Surrogate-model predictions

compound	functional	remark	result
Cu₃Au (111)/YLF (112)	ML-r²SCAN+rVV10	this method failed a lab check: a work of adhesion's change between two substrates	work of separation (WoS) 0.4 J/m²
BaMoO₃ (100) (Pm3̄m)/ScAlN₂ (010) (Pmc2₁) [wurtzite (10-10)]	ML-r²SCAN+rVV10	this method failed a lab check: work of separation	work of interfacial separation 2.4 J/m²
PtCoO₂ (011̄2) (R3̄m)/germanium selenide (100) (Pnma)	ML-r²SCAN+rVV10	this method failed a lab check: work of separation	work of interfacial separation 1 J/m²
Fm-3m Cu(111) on Pm-3m TiRe(100)	ML-r²SCAN+rVV10	-	work of interfacial separation 4 J/m²
Pt₃Si (110) (C2/m)/niobium (110) (Im3̄m)	ML-r²SCAN+rVV10	-	work of interfacial separation 4.8 J/m²
platinum (001)/niobium monoboride (111)	ML-r²SCAN+rVV10	this method has passed no lab check, and failed one on pairs that react	work of separation (WoS) 5.5 J/m²
Cu₃Al (021) (Pmmn)/nickel monosilicide (001) (Pnma)	ML-r²SCAN+rVV10	-	work of interfacial separation 2.8 J/m²
palladium monogermanide (111) (Pnma)/gallium selenide (0001) (P6₃/mmc)	ML-r²SCAN+rVV10	this method failed a lab check: work of separation	work of interfacial separation 0.7 J/m²